Predictions of a model fitted to DFT for known or invented materials:

| Crystal | Symmetry | Theory | Hole mass (in the ab plane) [m_e] |
|---|---|---|---|
| Sr2NCl | R-3m | ML-r2SCAN+rVV10 | 8 |
| Cs₃K₃BaBr₂F₆ | R3̄m, #166 | ML-r2SCAN+rVV10 | 4 |
| CaSiZrO₆ | P3̄1c, #163 | ML-r2SCAN meta-GGA | 5 |
| PbCdSrCl₆ | P3̄1c, #163 | ML-r2SCAN+U+rVV10 | 1.6 |
| Cs₂Ca(CO₃)₂ | R3̄m, #166 | ML-r2SCAN meta-GGA | 2.2 |
| LiAgSn₂F₆ | R3̄, #148 | ML-r2SCAN meta-GGA | 6 |
| CaAlIO₆ | P3̄1c, #163 | ML-r2SCAN meta-GGA | 10 |
| BaRh₂HfO₆ | R3, #146 | ML-r2SCAN meta-GGA | 4 |
| LiTlHgF₆ | P4₂nm, #102 | ML-r2SCAN meta-GGA | 3.0 |
| TlAgCoBr₄ | I4̄, #82 | ML-r2SCAN+U+rVV10 | 2.2 |
| Sr2TbO3F | P4/nmm | ML-r2SCAN meta-GGA | 1.2 |
| FrLi₂PSe₄ | I4̄2m, #121 | ML-r2SCAN+rVV10 | 1.4 |
| RbMn₄Se₃O | I4/mcm, #140 | ML-r2SCAN+rVV10 | 2.3 |
| La₇ZrCoBr₁₃Cl₂ | R3̄, #148 | ML-r2SCAN+rVV10 | 5 |
| SnCa2Br6 | P-3m1 | ML-r2SCAN+rVV10 | 2.1 |
| YBiOSe2 | P4/nmm | ML-r2SCAN+rVV10 | 0.13 |
| AgMn2GaSe4 | I-42m | ML-r2SCAN+rVV10 | 2.1 |
| Li₇PuO₆ | R3, #146 | ML-r2SCAN meta-GGA | 17 |
| SrRuTeO₆ | P312, #149 | ML-r2SCAN meta-GGA | 2.7 |
| La₃Al₅PdO₁₄ | P321, #150 | ML-r2SCAN meta-GGA | 9 |
| TaTi₃FeSn₃O₁₆ | I4̄m2, #119 | ML-r2SCAN+U | 2.5 |
| Ba₂PtO₄ | R32, #155 | ML-r2SCAN+U | 7 |
| Rb₂TaTeBr₅ | I4mm, #107 | ML-r2SCAN+rVV10 | 1.5 |
| BeAl₄As₄Se | R3m, #160 | ML-r2SCAN meta-GGA | 0.5 |
| In2(TeO3)3 | P63/m | ML-r2SCAN meta-GGA | 14 |
| C₁₀H₆Br₄Cl₂AuO₂ | P4̄b2, #117 | ML-r2SCAN+rVV10 | 7 |
| AmB₁₂H₁₂ | P31c, #159 | ML-r2SCAN meta-GGA | 23 |
| CsNdS₄ | P4/nbm, #125 | ML-r2SCAN+rVV10 | 0.4 |
| KSnP | P6₃mc, #186 | ML-r2SCAN+rVV10 | 1.6 |
| MgAl3SbO8 | R-3m | ML-r2SCAN meta-GGA | 3 |
| SrNi(SeO₄)₂ | R3̄, #148 | ML-r2SCAN+U | 3 |
| Al₂Si₂O₇ | P3̄1m, #162 | ML-r2SCAN+U | 4 |